Compound & Symmetry & Theory & Remark & Estimated band gap [eV] \\
\hline
InGa3Sb3PS7 & P213 & ML-HSE06 & - & 2.48 \\
monoclinic aluminum iridium oxide (Al$_{2}$IrO$_{5}$) & P2$_{1}$/c, No. 14 & ML-HSE06 & - & 0.93 \\
rhombohedral ordered Cs$_{0.5}$Rb$_{0.5}$ReO$_{4}$ & R-3m, No. 166 & ML-HSE06 & - & 5.97 \\
SrPaTaO6 & P-31c & ML-HSE06 & - & 5.45 \\
CsBaLiB5H19 & P21212 & ML-HSE06 & - & 7.32 \\
monoclinic plutonium yttrium oxide (PuY$_{15}$O$_{24}$) & C2, No. 5 & ML-HSE06 & - & 3.26 \\
orthorhombic cerium magnesium zirconium nitride (CeMgZr$_{3}$N$_{6}$) & Cmc2$_{1}$, No. 36 & ML-DD-r²SCANH & - & 1.45 \\
orthorhombic ordered As$_{2}$Se$_{1.5}$S$_{1.5}$ & Pmc2$_{1}$, No. 26 & ML-DD-r²SCANH with spin-orbit coupling & - & 1.19 \\
tetragonal ordered LiIn$_{0.5}$Al$_{0.5}$Te$_{2}$ & I-4, No. 82 & ML-HSEsol & - & 2.55 \\
monoclinic calcium indium germanide (Ca$_{2}$InGe$_{2}$) & C2, No. 5 & ML-HSE06 & - & 0.00 \\
BiGe2Te4 & Cmcm & ML-HSE06 & - & 0.00 \\
orthorhombic Sr-Ca-In-Sn compound Sr$_{3}$Ca$_{2}$In$_{4}$Sn$_{2}$ & Immm, No. 71 & ML-HSE06 & - & 0.00 \\
tetragonal CsBaSi$_{2}$Ag$_{8}$P$_{17}$ & I4$_{1}$/a, No. 88 & ML-DD-r²SCANH with spin-orbit coupling & - & 1.43 \\
hexagonal TlBiPo$_{2}$ & P6$_{3}$/mmc, No. 194 & ML-HSE06 & - & 0.27 \\
MnScO3 & Cc & ML-HSE06 & - & 2.39 \\
monoclinic Y$_{2}$AsPSe$_{8}$ & P2$_{1}$/c, No. 14 & ML-GW (G0W0@r²SCAN) & - & 2.34 \\
tetragonal Pd-Ag-Sn compound Pd$_{6}$AgSn & P4/mmm, No. 123 & ML-HSE06 & - & 0.00 \\
Tl2HfMo3O12 & R-3m & ML-HSE06 & - & 3.91 \\
trigonal Ga$_{2}$Ge$_{17}$Ru$_{4}$Se$_{4}$ & P-3, No. 147 & ML-HSE06 & - & 0.42 \\
cubic La-Ni-Au compound LaNi$_{4}$Au & F-43m, No. 216 & ML-HSE06 & - & 0.00 \\
RbOCN & P1 & ML-HSE06+D3 & - & 5.96 \\
orthorhombic cadmium magnesium calcium oxide (CdMg$_{30}$CaO$_{32}$) & Pbam, No. 55 & ML-HSE06 & - & 5.66 \\
tetragonal NaBiOTe & P4/nmm, No. 129 & ML-HSE06 & - & 1.04 \\
triclinic ordered Mg$_{1.5}$Zn$_{1.5}$ScN$_{3}$ & P-1, No. 2 & ML-HSE06 & - & 2.38 \\
Au8Cr4Ge7O24 & P2/m & ML-HSE06 & - & 1.16 \\
monoclinic Ba$_{2}$Ge$_{6}$O$_{11}$N$_{2}$ & Cm, No. 8 & ML-HSE06 & - & 4.69 \\
tetragonal Li$_{2}$B$_{4}$O$_{7}$ & I4$_{1}$cd, No. 110 & ML-DD-r²SCANH with spin-orbit coupling & - & 10.39 \\
Nd3V12O29(BO3) & P1 & ML-HSE06 & 4f levels left out & 2.34 \\
ScAl3Ga2C4F2 & C2 & ML-HSE06 & - & 2.14 \\
triclinic Cu$_{4}$Tl$_{4}$Cr$_{7}$P$_{12}$Se$_{4}$ & P1, No. 1 & ML-GW (G0W0@r²SCAN) & - & 0.29 \\
monoclinic Sr$_{2}$Ca$_{4}$SiGe$_{2}$O$_{12}$ & C2/m, No. 12 & ML-GW (G0W0@r²SCAN) & - & 6.25 \\
orthorhombic yttrium ytterbium sulfide (YYbS$_{3}$) & Cmcm, No. 63 & ML-HSE06 & - & 1.50 \\